Machine-learning estimates, not calculations

ML-HSE06 gives interstitial C next to interstitial Li in C (Fd-3m) a binding energy for E_F pinned at mid-gap of 2.63 eV.
surrogate HSE06 gives an extra Ni atom between lattice sites as a nearest neighbour of Ag occupying one Si site in silicon a fixed-charge binding energy for Ag_Si(+1) + Ni_i(0) → Ag_Si–Ni_i(+1) of 0.84 eV.
ML-HSE06 gives Al on Hf's site next to Lu on Hf's site in monoclinic HfO2 a pair binding energy for a Fermi level at mid-gap of -0.01 eV.
estimated r2SCAN predicts that the 0 state of the Ar interstitial in bixbyite Y2O3 has a hopping barrier for long-range diffusion of 1.26 eV.
ML-HSE06 gives the Be_Hf substitutional defect next to Ta occupying one Hf site in Hf0.5Zr0.5O2 in hafnia's polar orthorhombic form, with Hf and Zr in alternate (001) planes (remark: shallow levels aren't counted) a -2/-3 ionization level above the VBM of 5.29 eV.
ML-estimated HSE06 predicts that the Cu-on-Zr substitution immediately neighbouring the Sr_Zr substitutional defect in monoclinic ZrO2 (P21/c) has a binding energy of the pair in charge state -2 of 1.34 eV.
ML-predicted r2SCAN gives interstitially diffusing Br in the +3 charge state in AlAs (zinc-blende) a migration barrier of 1.75 eV.
ML-HSE06 predicts that the Li_Zn-Mn_Zn pair in zinc-blende ZnSe (F-43m) (remark: shallow levels aren't counted) has a 0/-1 ionization level above the VBM of 0.71 eV.
estimated HSE06 gives Cl on the O sublattice as a nearest neighbour of a vacancy left by a missing Sn atom in alpha-SnO a binding energy with pair and constituents neutral of 1.94 eV.
ML-estimated HSE06 predicts that substitutional titanium on the gallium sublattice paired with a Cl_i interstitial in monoclinic Ga2O3 has an energy released by the reaction Ti_Ga(0) + Cl_i(-1) → Ti_Ga–Cl_i(-1) of 0.37 eV.
surrogate HSE06 predicts that N replacing an O atom paired with S on the O site in bromellite (BeO) (remark: shallow levels aren't counted) has a +1/0 level, VBM-referenced of 2.48 eV.
surrogate r2SCAN predicts that Co atom at an interstitial site in the 0 charge state in CaF2 (Fm-3m) (fluorite-type) has a hopping barrier for long-range diffusion of 1.09 eV.
ML-estimated HSE06 gives the Si_N-Te_N pair in β-Si3N4 a binding energy (positive if they attract) (Si_N(-1) + Te_N(-1) → Si_N–Te_N(-2)) of 0.51 eV.
surrogate HSE06 gives the Al_Si-Al_Si complex in 3C-SiC a neutral complex dissociation energy of 0.17 eV.
ML-estimated HSE06 gives the nearest-neighbour configuration of the Li_i defect and the Te-on-O substitution in alpha-quartz SiO2 (P3221) (remark: shallow levels aren't counted) a +1/-1 charge-state transition energy above the VBM of 6.05 eV.
ML-estimated r2SCAN gives substitutional P on the N sublattice diffusing with a N vacancy in ZrN (rock-salt) a migration enthalpy of 4.27 eV.